Provenance: each value below was estimated by a machine-learned model emulating the named method, and none was calculated or measured. Some random noise has been added.

Based on ML-predicted HSE06, the binding energy (neutral pair relative to its separate neutral parts, positive if bound) for hexagonal La2O3 with an extra Nb atom between lattice sites sitting right next to Li at a site normally held by La is estimated at about 6.4 eV.
According to ML-predicted r2SCAN, the relaxed separation work (lower of the values for leaving the impurity on the film or on the substrate) for Ru(0001) deposited over 7.3 atoms/nm² of Cl on Zr-ended CaZrO3(010) (orthorhombic perovskite structure) (remark: not checked against measurements) equals about 0.3 J/m2.
The ML-predicted r2SCAN prediction for the segregation energy (best interface site versus semiconductor bulk, negative values favour pile-up) of a substitutional Ge atom at the Si(111) face beneath a layer of Er5Si3 (remark: an idealized interface) is 0.0 eV.
Based on ML-predicted r2SCAN, the work of separation (relaxed, with the impurity staying on whichever surface gives the lower energy) for andalusite-type Al2SiO5(001) coated with Pt(111), with 9.0e14 atoms/cm² of F at the boundary (remark: not checked against measurements) is estimated at 1.35 J/m2.
[ML-predicted r2SCAN] The relaxed adhesion energy (work per area to split the interface, minimized over which surface keeps the impurity) for an interface holding O impurities at 2.3e14 cm⁻² between Ag(001) and cubic perovskite-type SrMoO3(110) (remark: not checked against measurements) is 0.31 J/m2.
As for an extra Ru atom between lattice sites directly beside Cd on the Si sublattice in SiGe, the defect-pair binding energy (all species neutral, positive for attraction) with ML-predicted HSE06 comes out at 1.5 eV.
For TiN(001) on rock salt-type HfC(001) with Mn impurities at 1.2e15 cm⁻² trapped beneath the film (remark: this method has passed no lab check, and failed one on pairs that react), ML-predicted r2SCAN+rVV10 gives the relaxed work of separation (impurity left on the energetically preferred surface) as about 4.2 J/m2.
If ML-predicted r2SCAN+rVV10 is used for the interface between Au(111) and C40-type NbSi2(11-21) containing 4.3e14 atoms/cm² of H (remark: this method has passed no lab check, and failed one on pairs that react), the resulting interfacial work of separation (both surfaces relaxed, impurity retained by the one that binds it more strongly) is 2.2 J/m².
For reference, the ML-predicted r2SCAN relaxed work of adhesion for Cr(110) deposited over P at 5.3 atoms per nm² on niobium monoxide-type NbO(110) (remark: not checked against measurements) is about 2.71 J/m2.
Using ML-predicted r2SCAN, we find that the work of separation (relaxed separated slabs minus the joined interface, per unit area, with the impurity on its preferred side) for the Au(001)/spinel-type MgGa2O4(001) stack with O at a dose of 4.3e14 cm^-2 between the layers (remark: not checked against measurements) is 0.29 J/m2.
ML-predicted HSE06 predicts the stepwise interstitial binding energy for the S2V complex in silicon after capturing an extra Ti atom between lattice sites (remark: all defects neutral) to be 2.1 eV.
Property: dopant segregation energy (positive if the dopant prefers the semiconductor interior to every interface site); system: Ga on the Si sublattice at an interface site in the W/Si(111) stack (remark: an idealized interface); ML-predicted r2SCAN value: -0.4 eV.
The ML-predicted HSE06 data give the binding energy (separated minus paired, all defects neutral) for a defect pair in litharge-type SnO with N occupying one O site next to Ge substituting for Sn as about 0.20 eV.
The association energy (energy released on pairing, with all species neutral) for Zn substituting for Si immediately neighbouring Be on a host lattice site in silicon, according to ML-predicted HSE06, is about 1.0 eV.
ML-predicted r2SCAN+rVV10 predicts the relaxed separation work (lower of the values for leaving the impurity on the film or on the substrate) for the Pd(111)/S-ended 211 MAX-type Ti2SC(0001) interface with 3.2e14 atoms/cm² of Al (remark: this method has passed no lab check, and failed one on pairs that react) to be about 1.9 J/m².
